# Approximate values from a learned model

When the interface between TiNi2Ga and Si (001) is calculated with ML-r2SCAN with HSE06 band edges (remark: this method failed a lab check), the hole injection barrier is 0.74 eV.
When the interface between Ti5Sn3 and GaAs (110) is calculated with ML-r2SCAN with HSE06 band edges (remark: this method failed a lab check), the hole injection barrier is 0.71 eV.
When the interface between WC and H-terminated diamond (001) is calculated with ML-r2SCAN with HSE06 band edges (remark: this method failed a lab check), the hole injection barrier is 0.42 eV.
When Cr3Si on 4H-SiC(000-1) is calculated with ML-r2SCAN with HSE06 band edges (remark: this method failed a lab check), the hole injection barrier is 1.80 eV.
When the interface between CaMg2 and O-terminated diamond (111) is calculated with ML-r2SCAN with HSE06 band edges (remark: this method failed a lab check), the hole injection barrier is 1.08 eV.
We ran ML-r2SCAN with HSE06 band edges on the interface between TaSn2 and Si (001) (remark: this method failed a lab check) and found that its hole injection barrier is 0.57 eV.
When the interface between HfOs and GaAs (110) is calculated with ML-r2SCAN with HSE06 band edges (remark: this method failed a lab check), the hole injection barrier is 0.79 eV.
When the interface between HfGa2 and ZnO (0001) is calculated with ML-r2SCAN with HSE06 band edges (remark: this method failed a lab check), the hole injection barrier is 3.39 eV.
We ran ML-r2SCAN with HSE06 band edges on the interface between CaGe and diamond (111) (remark: this method failed a lab check) and found that its hole injection barrier is 1.39 eV.
We ran ML-r2SCAN with HSE06 band edges on HfRh3 on 4H-SiC(000-1) (remark: this method failed a lab check) and found that its hole injection barrier is 1.93 eV.
When the interface between VIr3 and O-terminated diamond (111) is calculated with ML-r2SCAN with HSE06 band edges (remark: this method failed a lab check), the hole injection barrier is 1.71 eV.
When the interface between PdTe and Si (001), with Li segregated at the interface is calculated with ML-r2SCAN with HSE06 band edges (remark: this method failed a lab check), the hole injection barrier is 0.60 eV.
When the interface between Mg and AlGaN2 (0001) is calculated with ML-r2SCAN with HSE06 band edges (remark: this method failed a lab check), the hole injection barrier is 2.88 eV.
When the interface between Pt5Ga3 and GaP (001) is calculated with ML-r2SCAN with HSE06 band edges (remark: this method failed a lab check), the hole injection barrier is 0.96 eV.
When the interface between EuSi2 and AlN (10-10) is calculated with ML-r2SCAN with HSE06 band edges (remark: this method failed a lab check), the hole injection barrier is 3.30 eV.
We ran ML-r2SCAN with HSE06 band edges on the interface between NbC and AlN (000-1) (remark: this method failed a lab check) and found that its hole injection barrier is 3.17 eV.
We ran ML-r2SCAN with HSE06 band edges on ErAu2 on SiGe(110) (remark: this method failed a lab check; 4f levels left out) and found that its hole injection barrier is 0.36 eV.
We ran ML-r2SCAN with HSE06 band edges on the interface between TiAl3 and BeTe (001) (remark: this method failed a lab check) and found that its hole injection barrier is 0.75 eV.
We ran ML-r2SCAN with HSE06 band edges on the interface between La3Te4 and SiGe (001) (remark: this method failed a lab check) and found that its hole injection barrier is 0.63 eV.
We ran ML-r2SCAN with HSE06 band edges on the interface between Y5Ge3 and ZnTe (110) (remark: this method failed a lab check) and found that its hole injection barrier is 1.26 eV.
We ran ML-r2SCAN with HSE06 band edges on VIr on Si(111), with segregated As (remark: this method failed a lab check) and found that its hole injection barrier is 0.62 eV.
When Ni5Ga3 on BAs(001) is calculated with ML-r2SCAN with HSE06 band edges (remark: this method failed a lab check), the hole injection barrier is 0.40 eV.
We ran ML-r2SCAN with HSE06 band edges on the interface between Pt3Ga and Cd2SeTe (001) (remark: this method failed a lab check) and found that its hole injection barrier is 0.86 eV.
We ran ML-r2SCAN with HSE06 band edges on the interface between V3Rh and ZnS (001) (remark: this method failed a lab check) and found that its hole injection barrier is 2.20 eV.